Surrogate-model predictions

- F-43m LiZnP(110) on R-3m SrZrN2(10-14): ML-predicted r²SCAN+rVV10 work of separation 0.94 J m-2
- I41md NbP(101) on P6/mmm TiB2(0001): ML-predicted r²SCAN+rVV10 work of separation 4.95 J m-2
- NbPd$_3$(112)/Nb$_3$Sn(110): ML-predicted r²SCAN+rVV10 work of separation 4.3 J m-2
- PtGe(001)/Bi$_2$Al$_4$O$_9$(010): ML-predicted r²SCAN+rVV10 (remark: this method failed a lab check: work of separation) work of separation 0.68 J m-2